| Formula | Space group | Theory | Vibrational free energy at 600 K [meV atom⁻¹] |
|---|---|---|---|
| trigonal Sc2N | P-31m | ML-r2SCAN meta-GGA | -58 |
| SrAu2Ge2 | I4/mmm | ML-r2SCAN meta-GGA | -244 |
| LaPtSi | I41md | ML-r2SCAN meta-GGA | -189 |
| cubic Lu2Ti2S7 | Fd-3m | ML-r2SCAN meta-GGA | -139 |
| rhombohedral NiFe6(SO4)4(OH)12 | R-3m | ML-r2SCAN+rVV10 | 56 |
| monoclinic La5U2Te3H5O25 | P2_1/c | ML-r2SCAN meta-GGA | -24 |
| rhombohedral CsBe2(BO3)F2 | R32 | ML-r2SCAN meta-GGA | -12 |
| trigonal NiAgSb2 | P-3m1 | ML-r2SCAN meta-GGA | -206 |